Estimates for ideal, clean interfaces

cubic BaO(100) with a B2 ErMg(111) overlayer; ML-predicted r2SCAN+rVV10 (remark: this method failed a lab check: work of separation); interface separation energy: 1.28 J/m²
body-centered tetragonal In(101) with a hexagonal Ru7B3(10-10) overlayer; ML-predicted r2SCAN+rVV10; interface separation energy: 2.95 J/m²
cubic NiAl(110) with a hexagonal Nb3Se4(10-10) overlayer; ML-predicted r2SCAN+rVV10; interface separation energy: 1.43 J/m²
tetragonal W5Si3(101) with a cubic LaMg(111) overlayer; ML-predicted r2SCAN+rVV10; interface separation energy: 2.95 J/m²
orthorhombic La2TiO5(001) with a rhombohedral KTbS2(0001) overlayer; ML-predicted r2SCAN+rVV10; interface separation energy: 0.83 J/m²
Pnma ZrGe(001) on P63/mmc ScTe(10-13); ML-predicted r2SCAN+rVV10; interface separation energy: 1.66 J/m²
hexagonal ScB2(11-20) with a hcp Lu(10-10) overlayer; ML-predicted r2SCAN+rVV10; interface separation energy: 4.13 J/m²
P63/mmc Ru(10-11) on I4/mcm Mo5Ge3(110); ML-predicted r2SCAN+rVV10; interface separation energy: 5.22 J/m²